Machine-learning estimates, not calculations

surrogate HSE06 gives one N atom in place of a host S atom adjacent to a vacancy left by a missing S atom in 2H-MoS2 (remark: shallow levels aren't counted) a position of the 0/-1 level above the VBM of 0.62 eV.
ML-predicted HSE06 predicts that the nearest-neighbour pair of an extra C atom between lattice sites and substitutional Te on the C site in 4H-SiC (remark: shallow levels aren't counted) has a ε(+4/+3) above the valence band maximum of 0.02 eV.
ML-HSE06 predicts that the As_Si-Li_Si complex in β-Si3N4 (remark: shallow levels aren't counted) has a transition level above valence band (-2/-4) of 5.04 eV.
ML-predicted HSE06 gives B replacing a Zr atom next to S at an O site in monoclinic ZrO2 (P21/c) (remark: shallow levels aren't counted) a location of ε(+3/+1) above the valence band edge of 2.13 eV.
ML-predicted HSE06 predicts that In on Ca's site next to P on Ca's site in fluorite CaF2 (remark: shallow levels aren't counted) has a 0/-1 ionization level above the VBM of 7.26 eV.